Machine-learning estimates, not calculations

We ran ML-r²SCAN+rVV10 on a film of pyrite-type PdSb2(110) on α-Al(100) and found that its W_sep is 1.94 J m-2.
When a film of hexagonal Mg(0001) on orthorhombic SrH2(011) is calculated with ML-r²SCAN+rVV10 (remark: this method failed a lab check: work of separation), the W_sep is 0.68 J m-2.
When a film of Mn5Si3-type Y5Si3(10-10) on hexagonal TaB2(10-11) is calculated with ML-r²SCAN+rVV10, the W_sep is 3.23 J m-2.
When a film of cubic LaNi2(111) on cubic ZnTe(111)A is calculated with ML-r²SCAN+rVV10 (remark: this method failed a lab check: work of separation), the W_sep is 1.67 J m-2.
We ran ML-r²SCAN+rVV10 on a film of tetragonal CdSnP2(110) on 4H-CdBr2(0001) and found that its W_sep is 0.17 J m-2.
We ran ML-r²SCAN+rVV10 on a film of α-Ta(110) on cubic PbS(111) (remark: this method failed a lab check: work of separation) and found that its W_sep is 1.61 J m-2.
When a film of cubic CsCl(100) on cubic PtP2(100) is calculated with ML-r²SCAN+rVV10, the W_sep is 0.6 J m-2.
We ran ML-r²SCAN+rVV10 on Pnma Pt2Ge3(001) on Pmn21 Cu2HgSiSe4(010) (remark: this method failed a lab check: work of separation) and found that its W_sep is 0.84 J m-2.
We ran ML-r²SCAN+rVV10 on a film of tetragonal MoSi2(101) on hexagonal Nb2GaC(0001) and found that its W_sep is 4.7 J m-2.
We ran ML-r²SCAN+rVV10 on a film of trigonal Ta2C(01-11) on tetragonal TaMoN(001) and found that its W_sep is 2.43 J m-2.
When a film of face-centered cubic Au(111) on cubic PbTiO3(110) is calculated with ML-r²SCAN+rVV10 (remark: this method failed a lab check: work of separation), the W_sep is 0.7 J m-2.
We ran ML-r²SCAN+rVV10 on a film of FeB-type ZrGe(110) on orthorhombic SrBi2Ta2O9(100) (remark: this method failed a lab check: work of separation) and found that its W_sep is 2.25 J m-2.
We ran ML-r²SCAN+rVV10 on a film of face-centered cubic Pb(110) on rhombohedral LiPb(11-20) and found that its W_sep is 0.93 J m-2.
We ran ML-r²SCAN+rVV10 on a film of tetragonal Ti5Se4(110) on trigonal SrMg2As2(10-11) (remark: this method failed a lab check: work of separation) and found that its W_sep is 0.69 J m-2.
We ran ML-r²SCAN+rVV10 on Pnma PdSi(101) on Fm-3m Cu(111) and found that its W_sep is 2.78 J m-2.
We ran ML-r²SCAN+rVV10 on W(110) deposited on Mg-ended MgB2(0001) (remark: this method has passed no lab check, and failed one on pairs that react) and found that its W_sep is 3.17 J m-2.
When a film of orthorhombic PtGe2(110) on hexagonal Ru(10-10) is calculated with ML-r²SCAN+rVV10, the W_sep is 3.36 J m-2.
We ran ML-r²SCAN+rVV10 on a film of orthorhombic perovskite SrRuO3(010) on cubic LaSe(100) and found that its W_sep is 3.33 J m-2.
When a film of cubic Ba3SnO(110) on cubic TbNiSb(110) is calculated with ML-r²SCAN+rVV10 (remark: this method failed a lab check: work of separation), the W_sep is 1.13 J m-2.
When a film of face-centered cubic Ni(110) on face-centered cubic Rh(111) is calculated with ML-r²SCAN+rVV10, the W_sep is 4.2 J m-2.
We ran ML-r²SCAN+rVV10 on P6222 TaGe2(0001) on R-3m SrSn2As2(0001) and found that its W_sep is 1.18 J m-2.
We ran ML-r²SCAN+rVV10 on Y(0001) deposited on Na2O(111) (remark: this method failed a lab check: a work of adhesion's change between two substrates) and found that its W_sep is 0.67 J m-2.
When a film of cubic FeS2(100) on orthorhombic Y3TaO7(010) is calculated with ML-r²SCAN+rVV10, the W_sep is 1.05 J m-2.
We ran ML-r²SCAN+rVV10 on I-42m Cu2CdSiTe4(001) on Pnnm OsP2(101) and found that its W_sep is 1.2 J m-2.
When a film of NaCl-type ThP(100) on β-BeO2H2(001) is calculated with ML-r²SCAN+rVV10 (remark: this method failed a lab check: work of separation), the W_sep is 0.64 J m-2.
When Pnma TiSi(110) on Pna21 CdP2(100) is calculated with ML-r²SCAN+rVV10 (remark: this method failed a lab check: work of separation), the W_sep is 1.12 J m-2.
We ran ML-r²SCAN+rVV10 on a film of cubic SrTiO3(100) on stannite-type Cu2CdGeTe4(001) and found that its W_sep is 0.68 J m-2.
When a film of cubic YMg(111) on L12 TmIn3(110) is calculated with ML-r²SCAN+rVV10, the W_sep is 2.34 J m-2.
When a film of hexagonal Ho(10-11) on cubic ScN(100) is calculated with ML-r²SCAN+rVV10 (remark: this method failed a lab check: work of separation), the W_sep is 1.86 J m-2.
We ran ML-r²SCAN+rVV10 on a film of orthorhombic MoGe2(001) on trigonal CaMg2Bi2(0001) (remark: this method failed a lab check: work of separation) and found that its W_sep is 1.54 J m-2.
When a film of orthorhombic Ir3Si4(100) on orthorhombic GeS(100) is calculated with ML-r²SCAN+rVV10 (remark: this method failed a lab check: work of separation), the W_sep is 1.47 J m-2.
We ran ML-r²SCAN+rVV10 on a film of tetragonal InBi(001) on cubic Ir(100) and found that its W_sep is 3.08 J m-2.